Machine-learning estimates for real and hypothetical materials (not calculations).

When the junction between Zn0.125Mg0.875S0.75Te0.25 and InGaAs (In fraction 0.5) on InP(001) is calculated with ML-HSE06 with spin–orbit coupling (remark: this method failed a lab check), the conduction band step from the first layer to the second layer is -1.1 eV.

When In0.0625Ga0.9375As0.5625Sb0.4375/In0.25Al0.75Sb on AlAs0.25Sb0.75(001) is calculated with ML-HSE06 with spin–orbit coupling (remark: this method failed a lab check), the conduction band step from the first layer to the second layer is 0.8 eV.